These calculated values have been blurred a little, so none is exact.

As for P2/c Lu2WO6(001) on R-3 SbI3(01-12), the conduction offset (film less substrate) with approximate r2SCAN+rVV10 with HSE06 band edges comes out at about -0.3 eV.
The table lists the approximate r2SCAN unrelaxed work of separation for amorphous Al2O3 covered by crystalline HfAlC2, interfacial oxygen 2 nm⁻² (remark: a learned potential made the glass) as 3.4 J/m².
Approximate HSE06 predicts the energy relative to the main interface site (in place of Ge, in the second atomic layer of Ge) for Ga in place of Ge or Si at the interface of Ge on Si0.25Ge0.75(001) (1.59×10¹⁴ per cm²) (remark: the alloy is an ordered stand-in) to be 0.01 eV.
Checked the approximate r2SCAN segregation energy (from the interior of GaAs) for Be in place of Al or Ga at the interface of Al0.5Ga0.5As on GaAs(001) (1.56×10¹⁴ per cm²) and got about -0.03 eV.
The approximate r2SCAN prediction for the segregation energy at the deepest site of O in Ti at 700 K is -0.1 eV.
Property: segregation energy from the bulk; system: B substituting for Si in plane 4 (site 4, 4 Si neighbors) at the a-Ti0.33Si0.67/Si interface, sample 4; approximate r2SCAN (Ansatz, unrelaxed) value: about 0.13 eV.
With approximate r2SCAN, the binding energy (positive if they attract) (Nb_W(-1) + v_W(0) → Nb_W–v_W(-1)) for a nearest-neighbor Va_W–Nb_W pair in tungstenite (tungsten disulphide) (P63/mmc) is 0.27 eV.
Approximate r2SCAN+rVV10 with HSE06 band edges predicts the hole barrier for Fm-3m LaBi(100) on P63/mmc WS2(0001) (remark: this method failed a lab check: a barrier's change between two metals on one substrate) to be 1.01 eV.
The metastable transition level above valence band (+6/+5) for the C_O defect in baddeleyite (zirconium dioxide) (remark: C_O(+6) may not be converged), according to approximate HSE06, is 3.27 eV.
Question: For a nearest-neighbor Va_In–O_P pair in indium(III) phosphide (remark: O_P–v_In can rearrange into a lower defect), what is the metastable transition level above valence band (+1/0) in approximate r2SCAN? Answer: -0.1 eV.
For the junction between Si1−xGex (x = 0.8125) and Ge, strained to Si0.25Ge0.75 (001), approximate HSE06+SOC gives the hole barrier from the first layer into the second as -0.33 eV.
Approximate r2SCAN with HSE06 band edges electron barrier for an Os contact on 3C-SiC (001) (remark: this method failed its lab check): about 0.92 eV.
Here the electron barrier from the lower sheet into the upper for PdS2/PtTe2 bilayer is given by approximate r2SCAN+rVV10 with HSE06 band edges as 0.2 eV.
Estimated segregation energy from the bulk for substitutional P on Si site 1 (4 Ti and 1 Si neighbors) in the film of the amorphous Ti0.50Si0.50/Si contact (sample 1) (approximate r2SCAN (Ansatz, on VASP's structure)): -1.20 eV.
